A fitted model's guesses (not first-principles results).

chalcopyrite MgSnSb2, substitutional Mn on the Sn site / ML-HSE (remark: further charges may be stable) / transition level ε(1+/0) measured from the VBM 0.01 eV
HfO2 with a crystalline MoZr overlayer / ML-r²SCAN (remark: a learned potential made the glass; this method failed a lab check) / Φm,eff 3.64 eV